According to ML-r2SCAN with HSE06 band edges, a Ti$_{3}$Au/ZnO(0001) Schottky contact (remark: this method failed a lab check) has an electron Schottky barrier of -0.67 eV.

According to ML-r2SCAN with HSE06 band edges, a Ti$_{3}$Ga/diamond(110) Schottky contact (remark: this method failed a lab check) has an electron Schottky barrier of 4.29 eV.

According to ML-r2SCAN with HSE06 band edges, a Sc$_{3}$RuC$_{4}$/β-Ga$_{2}$O$_{3}$($\bar{2}$01) Schottky contact (remark: this method failed a lab check) has an electron Schottky barrier of -0.36 eV.

At the ML-r2SCAN with HSE06 band edges level, HfRu on Ge(001) (remark: this method failed a lab check) shows an electron Schottky barrier of 0.47 eV.

At the ML-r2SCAN with HSE06 band edges level, a TiPt$_{8}$/diamond(111) Schottky contact (remark: this method failed a lab check) shows an electron Schottky barrier of 4.28 eV.

According to ML-r2SCAN with HSE06 band edges, a ScPd/3C-SiC(110) Schottky contact (remark: this method failed a lab check) has an electron Schottky barrier of 0.64 eV.

According to ML-r2SCAN with HSE06 band edges, a PtIn$_{2}$/β-Ga$_{2}$O$_{3}$(100) Schottky contact (remark: this method failed a lab check) has an electron Schottky barrier of 0.48 eV.

At the ML-r2SCAN with HSE06 band edges level, a LuSi/diamond(111) Schottky contact (remark: this method failed a lab check) shows an electron Schottky barrier of 4.19 eV.

According to ML-r2SCAN with HSE06 band edges, a LaSn$_{3}$/6H-SiC(0001) Schottky contact (remark: this method failed a lab check) has an electron Schottky barrier of 1.05 eV.

According to ML-r2SCAN with HSE06 band edges, a Ti/c-BN(110) Schottky contact (remark: this method failed a lab check) has an electron Schottky barrier of 3.52 eV.

At the ML-r2SCAN with HSE06 band edges level, ZrOs2 on InP(001) (remark: this method failed a lab check) shows an electron Schottky barrier of 0.27 eV.

At the ML-r2SCAN with HSE06 band edges level, a LaNi$_{3}$/GaN(10$\bar{1}$0) Schottky contact (remark: this method failed a lab check) shows an electron Schottky barrier of 1.09 eV.

According to ML-r2SCAN with HSE06 band edges, a CoSi$_{2}$/c-BN(110) Schottky contact (remark: this method failed a lab check) has an electron Schottky barrier of 2.84 eV.

At the ML-r2SCAN with HSE06 band edges level, a TaB$_{2}$/Si(100) Schottky contact, with segregated P (remark: this method failed a lab check) shows an electron Schottky barrier of 0.33 eV.

According to ML-r2SCAN with HSE06 band edges, a VFe/ZnO(10$\bar{1}$0) Schottky contact (remark: this method failed a lab check) has an electron Schottky barrier of -0.19 eV.

According to ML-r2SCAN with HSE06 band edges, a ScGe/diamond(111) Schottky contact (remark: this method failed a lab check) has an electron Schottky barrier of 4.04 eV.

At the ML-r2SCAN with HSE06 band edges level, a TiB/AlGaN$_{2}$(10$\bar{1}$0) Schottky contact (remark: this method failed a lab check) shows an electron Schottky barrier of 1.51 eV.

According to ML-r2SCAN with HSE06 band edges, an Au$_{3}$Cu/diamond(100) Schottky contact (remark: this method failed a lab check) has an electron Schottky barrier of 4.37 eV.

According to ML-r2SCAN with HSE06 band edges, a Rh$_{2}$P/SiGe(100) Schottky contact (remark: this method failed a lab check) has an electron Schottky barrier of 0.65 eV.

At the ML-r2SCAN with HSE06 band edges level, a ZrN/ZnO(000$\bar{1}$) Schottky contact (remark: this method failed a lab check) shows an electron Schottky barrier of -0.05 eV.

According to ML-r2SCAN with HSE06 band edges, a Mg$_{2}$La/O-terminated diamond(100) Schottky contact (remark: this method failed a lab check) has an electron Schottky barrier of 3.96 eV.

At the ML-r2SCAN with HSE06 band edges level, an YGa/AlGaAs$_{2}$(110) Schottky contact (remark: this method failed a lab check) shows an electron Schottky barrier of 0.68 eV.

According to ML-r2SCAN with HSE06 band edges, a ZrSi/AlN(000$\bar{1}$) Schottky contact (remark: this method failed a lab check) has an electron Schottky barrier of 2.18 eV.

At the ML-r2SCAN with HSE06 band edges level, an YRh$_{5}$/6H-SiC(0001) Schottky contact (remark: this method failed a lab check) shows an electron Schottky barrier of 1.12 eV.